Machine-learning estimates, not calculations

| Formula | Functional | Remark | Result |
|---|---|---|---|
| Bi(0001) on a V-ended SrVO₃(001) substrate | ML-predicted r2SCAN+rVV10 | this method has passed no lab check, and failed one on pairs that react | separation work 0.6 J/m^2 |
| Cmcm TaB(001) on Pm-3m TbZn(111) | ML-predicted r2SCAN+rVV10 | - | ideal work of separation (W_sep) 3.4 J/m^2 |